Machine-learning estimates, not calculations

crystal  space group  system  theory  remark  result
monoclinic HfO2  P21/c  Nb on Hf's site next to P on O's site  surrogate HSE  shallow levels aren't counted  E(0/-1) - E_VBM 4.18 eV
hexagonal lanthanum oxide  P-3m1, #164  carbon–nitrogen defect pair (C_O–N_i)  ML-predicted HSE  -  binding energy Eb (neutral pair from neutral constituents, positive = bound) 2.35 eV
GaN (gallium nitride)  -  magnesium–carbon defect pair (Mg_Ga–C_i)  ML-predicted HSE  -  binding energy Eb (neutral pair from neutral constituents, positive = bound) 2.79 eV
4H-SiC  P63mc  Ta on C's site next to vanadium (V, which isn't a vacancy) on Si's site  ML-predicted HSE  shallow levels aren't counted  E(+2/+1) - E_VBM 0.76 eV
zinc-blende ZnS  F-43m  Ag on Zn's site next to Si on Zn's site  surrogate HSE  -  binding energy Eb (neutral pair from neutral constituents, positive = bound) 2.28 eV
C (carbon)  Fd-3m, #227  sodium–nickel defect pair (Na_i–Ni_i)  ML-estimated HSE  shallow levels aren't counted  E(0/-1) - E_VBM 5.09 eV
alpha-quartz GeO2  P3121  S on O's site next to interstitial Li  surrogate HSE  shallow levels aren't counted  E(+2/+1) - E_VBM 0.96 eV
bixbyite In2O3  Ia-3  Cl on O's site next to interstitial Be  surrogate HSE  -  binding energy Eb (Cl_O^+1 + Be_i^+2 ⇌ (Cl_O–Be_i)^+3, positive = bound) -0.74 eV
Ge (germanium)  -  migration of the P_Ge–V_Ge pair, 1- charge state  surrogate HSE  -  migration barrier 1.62 eV
ZrO2 (zirconia)  P2_1/c, #14  migration of the Zn_Zr–V_Zr pair, monoclinic, 4- charge state  ML-estimated r²SCAN  -  migration barrier 2.52 eV
InP (indium phosphide)  -  strontium–vacancy defect pair (Sr_In–V_P)  estimated HSE  shallow levels aren't counted  E(+2/0) - E_VBM 0.48 eV
theta-alumina  C2/m, #12  scandium–scandium defect pair (Sc_Al–Sc_Al)  estimated HSE  -  binding energy Eb (Sc_Al^0 + Sc_Al^0 ⇌ (Sc_Al–Sc_Al)^0, positive = bound) 0.04 eV
ZnSe (zinc selenide)  -  interstitial ruthenium diffusion, 2+ charge state  ML-predicted HSE  -  migration barrier 1.19 eV
InGaZnO4 (IGZO)  P2/m, #10  indium–vacancy defect pair (In_Zn–V_Ga), compositionally ordered alloy  ML-estimated HSE  shallow levels aren't counted  E(+2/+1) - E_VBM 0.12 eV
CuAu-I ordered InGaAs2  P-4m2  Ta on In's site next to interstitial F, an ordered alloy  estimated HSE  shallow levels aren't counted  E(+1/0) - E_VBM 0.63 eV
sinoite (disilicon dinitride oxide)  -  aluminum–beryllium defect pair (Al_Si–Be_Si)  ML-predicted HSE  -  binding energy Eb (Al_Si^-1 + Be_Si^-1 ⇌ (Al_Si–Be_Si)^-2, positive = bound) -0.23 eV
rhombohedral perovskite lanthanum aluminate  -  manganese–manganese defect pair (Mn_i–Mn_i)  surrogate HSE  shallow levels aren't counted  E(+1/0) - E_VBM 3.78 eV
ZnTe (zinc telluride)  -  interstitial chromium diffusion, 1+ charge state  ML-estimated r²SCAN  -  migration barrier 0.51 eV
ordered Hf0.5Zr0.5O2  Pc, #7  gallium–iron defect pair (Ga_Zr–Fe_i), compositionally ordered alloy  ML-estimated HSE  -  binding energy Eb (Fermi level at the conduction band minimum, positive = bound) 0.07 eV
ZnO (zinc oxide)  -  barium–lithium defect pair (Ba_Zn–Li_i)  ML-HSE  -  binding energy Eb (Fermi level at the valence band maximum, positive = bound) 0.14 eV
c-boron nitride  -  carbon–magnesium defect pair (C_N–Mg_B)  estimated HSE  -  binding energy Eb (neutral pair from neutral constituents, positive = bound) 1.14 eV
α-tin monoxide  -  boron–iron defect pair (B_Sn–Fe_Sn)  ML-HSE  shallow levels aren't counted  E(0/-1) - E_VBM 0.57 eV
zinc-blende AlAs  F-43m  Cl on As's site next to interstitial Co  ML-predicted HSE  shallow levels aren't counted  E(+2/+1) - E_VBM 0.86 eV
Si (silicon)  -  boron–gallium defect pair (B_Si–Ga_Si)  estimated HSE  -  binding energy Eb (Fermi level at the conduction band minimum, positive = bound) -0.45 eV
antiferrodistortive strontium titanate  -  vacancy–nitrogen defect pair (V_Ti–N_i)  ML-predicted HSE  -  binding energy Eb (V_Ti^-4 + N_i^+1 ⇌ (V_Ti–N_i)^-3, positive = bound) 1.33 eV
Ru  P63/mmc  Al migration by the vacancy mechanism, hcp, on Ru's site, paired with a vacancy of Ru  ML-predicted r²SCAN  -  migration barrier 2.09 eV
AlN (aluminum nitride)  -  sodium–hydrogen defect pair (Na_Al–H_i)  ML-HSE  shallow levels aren't counted  E(+1/0) - E_VBM 0.68 eV
zinc-blende GaAs  F-43m  Cu on Ga's site next to Hf on Ga's site  ML-HSE  -  binding energy Eb (Cu_Ga^-2 + Hf_Ga^+1 ⇌ (Cu_Ga–Hf_Ga)^-1, positive = bound) 0.64 eV
zinc-blende SiGe  F-43m  interstitial Co next to interstitial Ni, an ordered alloy  ML-estimated HSE  -  binding energy Eb (Fermi level in the middle of the gap, positive = bound) 0.19 eV
tetragonal rutile tin dioxide  -  calcium–indium defect pair (Ca_Sn–In_Sn)  surrogate HSE  shallow levels aren't counted  E_CBM - E(0/-1) 1.87 eV